ML estimates for materials that may not exist (not first-principles results):

## P4/mbm YB4(001) on P-3m1 ZrSe2(0001)
ML-r²SCAN+rVV10 results
remark: this method failed a lab check
work of separation: 1.5 J/m²